At the ML-r2SCAN+rVV10 level, Bi2TeS2 in bilayer form (remark: this method failed a lab check) shows a work of separation of 0.28 J/m².
According to ML-r2SCAN+rVV10 with HSE06 band edges, α-MoB (001)/perovskite GdScO3 (110) (remark: this method failed a lab check; 4f levels left out) has an electron barrier of 3.0 eV.
At the ML-HSE06 with spin–orbit coupling level, Mg0.625Zn0.375S/Al0.625Ga0.375As0.5P0.5 (substrate: GaP(001)) (remark: this method failed a lab check) shows an electron barrier from the first layer into the second of -0.2 eV.
According to ML-HSE, V_Tl in bismuth thallium sulfide BiTl3S6 in R-3m, No. 166 (remark: further charges may be stable) has a transition level above valence band (0/-1) of 0.3 eV.
At the ML-HSE level, CeCr(GaO3)2 in R-3, No. 148 shows an estimated band gap of 3.5 eV.
According to ML-r²SCAN, a (101)-oriented surface of Ta4Co6Te3Au2 in P4mm, No. 99 has a surface energy of 1.3 J/m².
At the ML-r2SCAN+rVV10 with HSE06 band edges level, single-layer BiOCl contacted by Au (111) (remark: this method failed a lab check) shows an electron barrier of 0.1 eV.
According to ML-r²SCAN, Zr3MoN5 in P63/mcm has an estimated band gap of 0.0 eV.
At the ML-r²SCAN level, a (11-2)-oriented surface of intermetallic Ti3Cu in C2/m, No. 12 shows a work function of 4.1 eV.
According to ML-r2SCAN+rVV10 with HSE06 band edges, C15 YRh2 (110)/rhombohedral Sb2Te3 (0001) (remark: this method failed a lab check) has an electron barrier of 0.0 eV.
According to ML-r2SCAN+rVV10 with HSE06 band edges, P63/mmc Sr(0001) on P63/mmc CaAgP(0001) (remark: this method failed a lab check) has an electron barrier of 0.7 eV.
According to ML-r²SCAN, Pd in an hcp Co matrix (T = 400 K) has a free energy of segregation to grain boundaries of -0.3 eV.
At the ML-r²SCAN level, HfIn in Pmmm shows a bulk modulus of 106 GPa.
According to ML-r2SCAN+rVV10, a-Ge12S37Te51 (remark: a learned potential made the glass) has a Young's modulus of 18 GPa.
At the ML-r2SCAN with HSE06 band edges level, N on O's site in YNbO4 in C2/c (remark: further charges may be stable) shows a transition level above valence band (0/-1) of 1.8 eV.
According to ML-r2SCAN with HSE06's shift, a-Al23Te48As29 (remark: a learned potential made the glass; this method failed a lab check) has an estimated Tauc gap of 1.0 eV.
According to ML-HSE, W on Ta's site in BiTaO4 in Pnna (remark: further charges may be stable) has a transition level above valence band (0/-1) of 3.9 eV.
At the ML-r²SCAN level, a single Al ↔ Fe site swap in intermetallic Fe2Al9 in P21/c, No. 14 (charge: 0) shows an energy to exchange two nearby atoms of 1.7 eV.
At the ML-r2SCAN+rVV10 level, a (11-20)-oriented surface of CsAlGe3CS6 in R3m, No. 160 shows an ionization energy of 5.2 eV.
According to ML-r²SCAN, sulfur dissolved at low concentration in tungsten (W) in Pm-3n, No. 223 has a heat of solution from its element of 2.3 eV.
According to ML-r²SCAN, Ca5Ge2N6 in C2/c, No. 15 (remark: without LO-TO splitting) has a highest zone-center phonon of 754 cm⁻¹.
According to ML-r²SCAN, HfSrSbAs in P63mc, No. 186 has a shear modulus of 39 GPa.
According to ML-r2SCAN+rVV10, C18H28Cl2O2 in P-1, No. 2 has an estimated band gap of 3.7 eV.
According to ML-r2SCAN+rVV10, La5AsTe5 in C2/m has a formation energy of -1.8 eV per atom.
According to ML-r2SCAN+rVV10 with HSE06 band edges, Bi_La in sodium lanthanum bismuth sulfide Na2LaBiS4 in P2/m, No. 10 (at the allowed chemical potentials that minimize its formation energy) (remark: further charges may be stable) has a formation energy with Fermi level in mid gap of -0.1 eV.
According to ML-r2SCAN+rVV10, a (001)-oriented surface of In4Bi4O4Mo5 in I4/mmm, No. 139 has a surface energy of 0.3 J/m².
According to ML-r2SCAN+rVV10, the magnesium gallium tin nitride MgGa2SnN4 in I-42m, No. 121 (temperature: 300) has a mean lattice thermal conductivity with one isotope of each element at 300 K by the Boltzmann equation in r2SCAN of 81 W/(m K).
According to ML-HSE, V_Na in Na2TiO2S in C2/c, No. 15 (remark: further charges may be stable) has a transition level above valence band (+1/0) of 0.4 eV.
According to ML-r²SCAN, amorphous 61Al2O3-25P2O5-14Nb2O5 (mol%) (remark: a learned potential made the glass) has a static dielectric constant of 8.
At the ML-r²SCAN level, Sr6YLu(BO3)6 in R-3 (at 300 K) shows an isotopically pure lattice thermal conductivity of 1.3 W/(m K).
According to an ML model of a learned potential, a-Ge40Ga15Se27Te18 has a density of 4.9 g/cm³.
At the ML-r²SCAN level, a (031)-oriented surface of intermetallic Sr3Mg3Ga8 in Immm, No. 71 shows a surface energy of 0.8 J/m².